Ca11Ga14O32 (space group C2, #5), O vacancy by ML-DD-RSH-CAM (remark: further charges may be stable) -> transition level above valence band (+1/0) 4.11 eV